Crystal & Symmetry & Case & Functional & Remark & Result \\
\hline
(BeH3PdH3)2HgNa4 & Cmce & - & ML-HSE06+D3 & - & estimated band gap E$_g$ 1.5 eV \\
VTiS$_2$ & P6$_3$/mmc & - & ML-r²SCAN & - & estimated band gap E$_g$ 0.0 eV \\
AlNb$_{31}$Ge$_{15}$B & P1 & - & ML-r²SCAN & - & bulk modulus B$_0$ 190 GPa \\
yttrium nitride & Fm$\bar{3}$m & (311) slab, from the bulk band edges & ML-HSE06 & - & ionisation energy 3.3 eV \\
ReLi$_2$Na$_3$O$_6$ & C2/m & (40$\bar{1}$) slab & ML-RPBE & - & E$_{ads}$(H) from RPBE -0.5 eV \\
VCoSi on GaN(10-10) & - & - & ML-r²SCAN & - & interface energy 2.5 J m⁻² \\
CuAg$_{12}$Mn$_3$ & P4/mmm & - & ML-r²SCAN & - & bulk modulus B$_0$ 102 GPa \\
Ni$_3$P(110) on top of K$_2$Te(110) & - & - & ML-r²SCAN+rVV10 with HSE06 band edges & this method failed a lab check & Schottky barrier to the conduction band 0.9 eV \\
AlNi$_5$Zr & P4/mmm & (113) slab & ML-PBEsol & - & specific surface energy 2.3 J m⁻² \\
Pd$_2$Se$_3$ & P$\bar{3}$ & - & ML-r²SCAN & - & heat of formation -0.3 eV/atom \\
TiHfRa$_2$O$_6$ & Fm$\bar{3}$m & - & ML-r²SCAN & - & modulus of rigidity 108 GPa \\
TiZr5N3 & C2/m & (001) surface & ML-r²SCAN & - & specific surface energy 2.2 J m⁻² \\
In$_{0.25}$Al$_{0.75}$N/In$_{0.25}$Ga$_{0.75}$N heterojunction, strained to GaN (0001) & - & - & ML-HSE06 + spin-orbit coupling & this method failed a lab check & ΔE$_v$ (In$_{0.25}$Al$_{0.75}$N relative to In$_{0.25}$Ga$_{0.75}$N) -0.4 eV \\
InCu$_2$Lu$_2$ & P4/mbm & (100) slab & ML-r²SCAN+rVV10 & - & WF 3.6 eV \\
amorphous Co41P31Si14Zn14 oxide & - & - & ML-r²SCAN+rVV10 & a learned potential made the glass & Young modulus 66 GPa \\
C15H15N3S & P-1 & (100) surface & ML-r²SCAN+rVV10 & - & specific surface energy 0.1 J m⁻² \\
amorphous iron-niobium-cobalt-boron alloy (75 at.% Fe, 9 at.% Nb, 6 at.% Co and 10 at.% B) & - & - & ML-r²SCAN & a learned potential made the glass & density 7.7 g/cm³ \\
CaAg2O6 & P-31m & - & ML-r²SCAN & - & estimated band gap E$_g$ 1.0 eV \\
Ba$_{0.5}$Ca$_{0.5}$Hf$_{0.25}$Sn$_{0.75}$O$_3$/YScO$_3$ heterojunction, strained to BaTiO$_3$ (001) & - & - & an ML model of a dielectric-dependent hybrid + spin-orbit coupling & this method failed a lab check & ΔE$_v$ (Ba$_{0.5}$Ca$_{0.5}$Hf$_{0.25}$Sn$_{0.75}$O$_3$ relative to YScO$_3$) -0.9 eV \\
SbAs$_2$Se$_2$ & R$\bar{3}$m & - & ML-r²SCAN+rVV10 & - & bulk modulus B$_0$ 39 GPa \\
Ta$_3$YO$_9$ & Pnma & Y monovacancy, in the growth limit that most favours this defect & ML-r²SCAN with HSE06 band edges & further charges may be stable & formation energy ΔE$_f$ with the Fermi level at the center of the bandgap 1.9 eV \\
KNa2La2GdBr11 & P-1 & - & ML-r²SCAN+rVV10 & - & bulk modulus B$_0$ 17 GPa \\
Ti$_2$Sr$_3$O$_7$ & Cmcm & - & ML-r²SCAN & - & estimated band gap E$_g$ 2.5 eV \\
AgNa$_7$Si$_4$O$_{12}$ & P1 & migration of the Na interstitial, ion charge: 2, path: the easiest & ML-HSE06 on a learned potential's paths & - & activation barrier for hopping 0.4 eV \\
Pb/diamond(110) stack & - & - & ML-r²SCAN with HSE06 band edges & this method failed a lab check & Schottky barrier to the conduction band 4.0 eV \\
Al4Hf3O12 & P-1 & (1-12) surface & ML-r²SCAN & - & ionisation energy 7.1 eV \\
Hf2NbFe & P-4m2 & - & ML-r²SCAN & - & room-temperature resistivity 41 uOhm cm \\
C$_{12}$H$_{34}$N$_2$Nd$_2$Ag$_{26}$Se$_4$ & P$\bar{1}$ & - & ML-HSE06 & 4f levels left out & estimated band gap E$_g$ 1.4 eV \\
Ti$_2$HfSc$_6$ & Amm2 & (122) slab & ML-PBEsol & - & specific surface energy 1.5 J m⁻² \\
Ru$_3$Ag$_2$Ca$_2$ & C2/m & - & ML-r²SCAN & - & plasma frequency 3.3 eV \\
La3AlS6 & Cmc21 & - & ML-HSE06 & - & estimated band gap E$_g$ 3.3 eV \\
amorphous indium-bismuth-tin-tellurium (5 at.% In, 4 at.% Bi, 4 at.% Sn and 87 at.% Te) & - & - & ML-r²SCAN with HSE06's shift & a learned potential made the glass; this method failed a lab check & estimated optical band gap (Tauc) 0.5 eV \\